Rough figures, taken from calculations and perturbed at random

We ran approximate HSE on the complex formed by N at the O position and Sn at the In position in IGZO in P2/m (modeled as an ordered alloy) (remark: N_O–Sn_In(+5) may not be converged; N_O(+4) may not be converged) and found that its Eb (positive means attraction) for (N_O–Sn_In)[5+] from N_O[4+] + Sn_In[1+] is -1.15 eV.
When the complex formed by Li at the Al position and a missing N atom in aluminum nitride is calculated with approximate HSE, the Eb (positive means attraction) for neutral defects is 5.74 eV.
We ran approximate HSE on the complex formed by Al at the Hf position and Ta at the Hf position in hafnium oxide in Pca21 and found that its Eb (positive means attraction) for (Al_Hf–Ta_Hf)[1+] from Al_Hf[0] + Ta_Hf[1+] is 0.16 eV.
When the complex formed by Fe at the Ga position and S at the O position in β-gallium oxide is calculated with approximate HSE (remark: Fe_Ga–S_O(+5) may not be converged; Fe_Ga–S_O(+4) may not be converged; the host may rearrange around Fe_Ga–S_O(+5)), the (5+/4+) level relative to the valence band maximum is 1.43 eV.
We ran approximate HSE on the complex formed by Cl at the O position and an interstitial H atom in cuprous oxide in Pn-3m and found that its Eb (positive means attraction) for Fermi energy at the valence band edge is -0.15 eV.
When diffusion of interstitial N in zircon-type hafnium silicate (q = +3) is calculated with approximate HSE, the Em (3D) is 2.53 eV.
We ran approximate HSE on the complex formed by Be at the Si position and vanadium at the Si position in 4H-silicon carbide and found that its (0/1-) level's depth below the conduction band minimum is 2.71 eV.
When the complex formed by N at the O position and W at the Hf position in HZO in Pc (modeled as an ordered alloy) is calculated with approximate HSE (remark: the host may rearrange around N_O–W_Hf(+7); N_O–W_Hf(+7) may not be converged; the host may rearrange around N_O(+5); N_O(+5) may not be converged; a level of N_O–W_Hf may be missing), the Eb (positive means attraction) for (N_O–W_Hf)[7+] from N_O[5+] + W_Hf[2+] is -1.07 eV.
When the complex formed by Hf at the La position and a missing La atom in A-lanthanum oxide is calculated with approximate HSE (remark: Hf_La–v_La(-4) may not be converged), the (3-/4-) level relative to the valence band maximum is 5.17 eV.
When the complex formed by Ga at the Si position and Ga at the Si position in α-quartz silica is calculated with approximate HSE, the Eb (positive means attraction) for (Ga_Si–Ga_Si)[0] from Ga_Si[0] + Ga_Si[0] is 0.77 eV.
We ran approximate r²SCAN on diffusion of interstitial La in orthorhombic disilicon dinitride oxide (q = +3) and found that its migration barrier along [0 0 1] is 1.76 eV.
When Ge on In's site next to Hf on In's site in bixbyite In2O3 in Ia-3 is calculated with approximate HSE, the Eb (positive means attraction) for Fermi energy at mid-gap is -0.48 eV.
When the complex formed by Be at the Al position and a missing As atom in aluminum arsenide is calculated with approximate HSE, the Eb (positive means attraction) for neutral defects is 2.29 eV.
When the complex formed by B at the Ga position and In at the Ga position in gallium nitride is calculated with approximate HSE, the Eb (positive means attraction) for Fermi energy at mid-gap is 0.12 eV.
When diffusion of Ni-site Mo via Ni vacancies in fluorite-type nickel disilicide is calculated with approximate r²SCAN (remark: In r2SCAN the search met a form with two or more host atoms on other elements' sites, 2.7 eV under the path's top; The r2SCAN search in 96 sites also met a path whose top is at only about 2.5 eV), the Em (3D) is 2.8 eV.
When As on Si's site next to P on Ge's site in zinc-blende SiGe in F-43m (an ordered alloy) is calculated with approximate HSE (remark: As_Si–P_Ge(+2) can rearrange into a lower defect; As_Si–P_Ge can rearrange into a lower defect), the Eb (positive means attraction) for Fermi energy at the valence band edge is -0.46 eV.
When the complex formed by a single vacancy and an interstitial F atom in silicon is calculated with approximate HSE, the Eb (positive means attraction) for neutral defects is 3.53 eV.
When the complex formed by N at the O position and Zn at the Al position in α-alumina is calculated with approximate HSE, the Eb (positive means attraction) for (N_O–Zn_Al)[0] from N_O[1+] + Zn_Al[1-] is 0.93 eV.
We ran approximate HSE on the complex formed by Nb at the Zr position and Y at the Zr position in monoclinic zirconia in P21/c and found that its (1+/0) level relative to the valence band maximum is 0.22 eV.
When the complex formed by Hf at the Si position and a Si antisite on the N site in β-silicon nitride is calculated with approximate HSE, the Eb (positive means attraction) for (Hf_Si–Si_N)[0] from Hf_Si[0] + Si_N[0] is 0.82 eV.
We ran approximate r²SCAN on diffusion of interstitial N in niobium and found that its Em (3D) is 0.98 eV.
We ran approximate HSE on the complex formed by Nb at the Mo position and a missing S atom in 2H-molybdenum disulfide and found that its Eb (positive means attraction) for (Nb_Mo–v_S)[1-] from Nb_Mo[1-] + v_S[0] is 0 eV.
We ran approximate HSE on the complex formed by B at the Mg position and F at the O position in magnesium oxide (remark: B_Mg–F_O can rearrange into a lower defect) and found that its Eb (positive means attraction) for Fermi energy at the valence band edge is 0.09 eV.
When Mg on Ga's site next to N on P's site in zinc-blende GaP in F-43m is calculated with approximate HSE, the Eb (positive means attraction) for Fermi energy at the conduction band edge is 0.58 eV.
When Si migration by the vacancy mechanism in ZnSe in F-43m (zinc-blende, on Zn's site, paired with a vacancy of Zn, charge 0) is calculated with approximate HSE, the Em (3D) is 2.32 eV.
When the complex formed by Mo at the W position and an interstitial H atom in 2H-tungsten diselenide is calculated with approximate HSE, the (1+/0) level relative to the valence band maximum is 1.47 eV.
When diffusion of In-site Sc via In vacancies in indium phosphide (q = -3) is calculated with approximate r²SCAN, the Em (3D) is 2 eV.
When diffusion of interstitial Fe in germanium (q = +1, unpaired electrons: 3) is calculated with approximate r²SCAN (remark: The search reached its limit of time before it had tried every likely hop, so a lower path is likelier than usual), the Em (3D) is 0.3 eV.
When Ca migration by the interstitial mechanism in ZrSiO4 in I41/amd (zircon-type, charge +2) is calculated with approximate r²SCAN, the migration barrier along [0 0 1] is 0.2 eV.
We ran approximate HSE on the complex formed by a substitutional Al dopant and a substitutional Si dopant in cubic diamond (carbon) and found that its (1+/0) level relative to the valence band maximum is 2.63 eV.
We ran approximate r²SCAN on diffusion of Ta-site In via Ta vacancies in rock-salt tantalum carbide and found that its Em (3D) is 5.47 eV.
We ran approximate HSE on the complex formed by a missing W atom and an interstitial H atom in 2H-tungsten disulfide and found that its Eb (positive means attraction) for Fermi energy at mid-gap is 2.18 eV.